Surrogate-model predictions

When a nearest-neighbor pair of substitutional Y on the Al sublattice and Ba substituting for Al in wurtzite AlN is calculated with ML-estimated HSE06, the binding energy for Ba_Al(+1) + Y_Al(0) → Ba_Al–Y_Al(+1) is 0.21 eV.

We ran estimated HSE06 on the nearest-neighbour configuration of Cl at a site normally held by As and substitutional Nb on the In site in In0.5Ga0.5As, with In and Ga in alternate (001) planes (the real alloy is mostly random) and found that its charge-conserving binding energy for Cl_As(+2) + Nb_In(0) → Cl_As–Nb_In(+2) is 0.47 eV.

When the Al_W-Cu_i pair in bulk 2H-WSe2 is calculated with ML-estimated HSE06, the binding energy (positive if they attract) (Al_W(-3) + Cu_i(+1) → Al_W–Cu_i(-2)) is 1.4 eV.

We ran surrogate HSE06 on the Cl_i-H_i complex in silicon and found that its binding energy (attraction positive) for Cl_i(+1) + H_i(-1) → Cl_i–H_i(0) is 1.72 eV.